# A fitted model's guesses for materials that may not exist (not first-principles results)

- amorphous Ta2O5-doped Y2O3 (20 mol% Ta2O5): ML-r²SCAN+rVV10 (remark: a learned potential made the glass) tensile modulus 113 GPa
- Ag2O3(010) (Fdd2) on a Ba2ZnN2(110) (I4/mmm) substrate: ML-r²SCAN+rVV10 with HSE06 band edges valence band step from the substrate to the film -1.02 eV